Machine-learning estimates, not calculations

## Pm-3m HoHg(110)/P2<sub>1</sub>/m ZrSe<sub>3</sub>(001) junction
surrogate r2SCAN+rVV10 results
remark: this method failed a lab check: work of separation
work of separation: 2 J/m²

## Cmc21 WP2(010) on P63/mmc V2AlC(10-10)
surrogate r2SCAN+rVV10 results
work of separation: 1.7 J/m²

## Cmmm Ta5B6(111) on Fm-3m Al(100)
surrogate r2SCAN+rVV10 results
work of separation: 3.2 J/m²

## Ni(001) on top of Pd<sub>2</sub>Si(11−21) (Fe2P structure)
surrogate r2SCAN+rVV10 results
remark: this method has passed no lab check, and failed one on pairs that react
work of separation: 4 J/m²

## Pmmn Ag3Sn(001) on I4/m Zr5Te4(110)
surrogate r2SCAN+rVV10 results
work of separation: 1 J/m²

## Pa-3 PdAs<sub>2</sub>(100)/P4<sub>2</sub>/mnm TiO<sub>2</sub>(100) junction
surrogate r2SCAN+rVV10 results
remark: this method failed a lab check: work of separation
work of separation: 0.4 J/m²

## P213 FeSi(100) on P63/mmc MoTe2(0001)
surrogate r2SCAN+rVV10 results
work of separation: 1.1 J/m²

## I4/mmm TiGa3(001) on Fm-3m K2O(110)
surrogate r2SCAN+rVV10 results
remark: this method failed a lab check: work of separation
work of separation: 1.3 J/m²